Sc6NiPd (space group P4/mmm) by ML-r2SCAN => elastic constant C33 106 GPa